Within ML-r2SCAN+rVV10 with HSE06 band edges, monolayer Sb2Te3 on As(01-12) (remark: this method failed a lab check) is found to have an n-type Schottky barrier height of -0.04 eV. Bismuth at the selenium position (Bi_Se) in CsAs2Se3 [Pnma] was studied in ML-DD-RSH-CAM (remark: further charges may be stable), where its (0/−1) charge transition level above the VBM equals 1.21 eV.